Worth remembering: CrKNaO4 has an ML-estimated refractive index of 1.75.
Furthermore, TaPH₄O₃ exhibits an ML-estimated refractive index of 1.80.
Answer: the room-temperature ML-estimated refractive index of manganese cobalt bromide (MnCo₂Br₆) [P4₂/mnm, No. 136] is 2.08.